Approximate values from a learned model for known or invented materials (not first-principles results).

Compound	Space group	System	Method	Lattice thermal conductivity along the c axis [W m⁻¹ K⁻¹]
Ag2CrF4	P21/c	at 300 K	ML-r2SCAN+U	1.04